Estimated by a model fitted to DFT

P4₂/mnm SnO₂ (110) deposited on P4/nmm BaZrN₂ (001) was studied in ML-predicted r²SCAN+rVV10, where its interface separation energy equals 1.32 J/m2. Within ML-predicted r²SCAN+rVV10, I4/mmm TiGa₃ (001) deposited on P4₂/nmc HfO₂ (100) (remark: this method failed a lab check: work of separation) is found to have an interface separation energy of 1.62 J/m2. Within ML-predicted r²SCAN+rVV10, P42/n Nb3Si(110) on Pnma ScAlO3(001) (remark: this method failed a lab check: work of separation) is found to have an interface separation energy of 2.37 J/m2. P-3m1 Mg3Sb2(10-11) on P42/m La2Pd2O5(100) was studied in ML-predicted r²SCAN+rVV10, where its interface separation energy equals 1.19 J/m2.